1. Cs2BaPb2S4 (P-1): ML-r²SCAN+SOC linear spin-splitting coefficient of the conduction band 0.0000 eV Å
2. trigonal Cs7Pu4InN12 (P312): ML-r²SCAN+SOC linear spin-splitting coefficient of the conduction band 0.1473 eV Å
3. triclinic SrCaPbBr3Cl3 (P-1): ML-r²SCAN+SOC linear spin-splitting coefficient of the conduction band 0.0000 eV Å
4. monoclinic Sb4H9Br3Sn (P21/m): ML-r²SCAN+SOC linear spin-splitting coefficient of the conduction band 0.0000 eV Å
5. tetragonal Ba4SrCl10 (I4/m): ML-r²SCAN+SOC linear spin-splitting coefficient of the conduction band 0.0000 eV Å
6. LiCaPaS4 (Imma): ML-r²SCAN+SOC linear spin-splitting coefficient of the conduction band 0.0000 eV Å
7. CuAlGeTe4 (I-4): ML-r²SCAN+SOC linear spin-splitting coefficient of the conduction band 0.1819 eV Å
8. monoclinic Si3H16N6O2S3 (C2/c): ML-r²SCAN+SOC linear spin-splitting coefficient of the conduction band 0.0000 eV Å